Estimates for ideal, clean interfaces

Q: What does surrogate r2SCAN+rVV10 give for WB2(0001) [P63/mmc] on a RuO2(101) [P42/mnm] substrate?
A: The work per unit area to separate the interface into two free surfaces is 4.97 J m⁻².

Task: estimate the surrogate r2SCAN+rVV10 result for Pd4S(001) [P-421c] on a CoGa(110) [Pm-3m] substrate.
Answer: work per unit area to separate the interface into two free surfaces 3.35 J m⁻²

Task: estimate the surrogate r2SCAN+rVV10 result for Sc5Ge3(10-10) [P63/mcm] on an Al5C3N(0001) [P63/mmc] substrate (remark: this method failed a lab check: work of separation).
Answer: work per unit area to separate the interface into two free surfaces 1.69 J m⁻²

Task: estimate the surrogate r2SCAN+rVV10 result for Im-3m Ra(110) on C2/c Ta6S(001).
Answer: work per unit area to separate the interface into two free surfaces 1.67 J m⁻²

Task: estimate the surrogate r2SCAN+rVV10 result for Pnma PdSi(101) on C2/m TaAs2(20-1).
Answer: work per unit area to separate the interface into two free surfaces 1.81 J m⁻²

Task: estimate the surrogate r2SCAN+rVV10 result for NbN(100) [Fm-3m] on a PrOBr(001) [P4/nmm] substrate (remark: this method failed a lab check: work of separation).
Answer: work per unit area to separate the interface into two free surfaces 0.42 J m⁻²

Task: estimate the surrogate r2SCAN+rVV10 result for Pnnm CuSe2(101) on P63/mcm Nb5N6(0001).
Answer: work per unit area to separate the interface into two free surfaces 2.46 J m⁻²

Task: estimate the surrogate r2SCAN+rVV10 result for Pb(100) [Fm-3m] on a TlInTe2(100) [I4/mcm] substrate (remark: this method failed a lab check: work of separation).
Answer: work per unit area to separate the interface into two free surfaces 0.44 J m⁻²

Task: estimate the surrogate r2SCAN+rVV10 result for Co2Si(001) [Pnma] on a ScAs(100) [Fm-3m] substrate.
Answer: work per unit area to separate the interface into two free surfaces 1.9 J m⁻²

Q: What does surrogate r2SCAN+rVV10 give for PtGe2(101) [Pnnm] on a PbSe(110) [Fm-3m] substrate (remark: this method failed a lab check: work of separation)?
A: The work per unit area to separate the interface into two free surfaces is 0.95 J m⁻².

Task: estimate the surrogate r2SCAN+rVV10 result for HfIr3(111) [Pm-3m] on a Pd(100) [Fm-3m] substrate.
Answer: work per unit area to separate the interface into two free surfaces 4.46 J m⁻²

Task: estimate the surrogate r2SCAN+rVV10 result for NiAl(110) [Pm-3m] on an YPd3(110) [Pm-3m] substrate.
Answer: work per unit area to separate the interface into two free surfaces 3.65 J m⁻²

Q: What does surrogate r2SCAN+rVV10 give for CaAg(010) [Cmcm] on a Hf(0001) [P63/mmc] substrate?
A: The work per unit area to separate the interface into two free surfaces is 1.92 J m⁻².

Q: What does surrogate r2SCAN+rVV10 give for Y4C5(110) [Pbam] on a NbPd3(001) [I4/mmm] substrate?
A: The work per unit area to separate the interface into two free surfaces is 3.04 J m⁻².

Q: What does surrogate r2SCAN+rVV10 give for Pmmn Cu3Al(100) on Pm-3m ZrRu(110)?
A: The work per unit area to separate the interface into two free surfaces is 3.8 J m⁻².

Task: estimate the surrogate r2SCAN+rVV10 result for Na(100) [Im-3m] on a GeTe(111) [Fm-3m] substrate (remark: this method failed a lab check: work of separation).
Answer: work per unit area to separate the interface into two free surfaces 0.9 J m⁻²